ML-r2SCAN predicts that the (001) surface of monoclinic La3Pt4Zn7 (C2/m, #12) has a work function of 3.7 eV.